Surrogate-model predictions for possibly hypothetical materials (not simulated directly):

| Compound | Space group | System | Theory | Result |
|---|---|---|---|---|
| Ni3SnS5 | Pm-3m | - | ML-r²SCAN+rVV10 | formation energy -0.40 eV per atom |
| intermetallic Hf3Rh | I-42m, no. 121 | (321) surface plane | ML-r2SCAN | work function 3.76 eV |